A (112)-oriented surface of AcHgBi₂ (P4/nmm, tetragonal) was studied in ML-RPBE, where its adsorption energy of N by RPBE equals 0.92 eV.
Within ML-r²SCAN+rVV10, Cs₂SrThTe₅Se (P2/m, monoclinic) is found to have a hole mass of 0.79 m_e.
Within ML-r²SCAN+U and HSE06, KMnNi2AsF10 (P23) is found to have a static permittivity of 7.2.
Within ML-r²SCAN+rVV10, a-(MgO)₀.₇₂₄(SiO₂)₀.₁₉₅(Ga₂O₃)₀.₀₈₁ (remark: a learned potential made the glass) is found to have a formation energy of -2.80 eV/atom.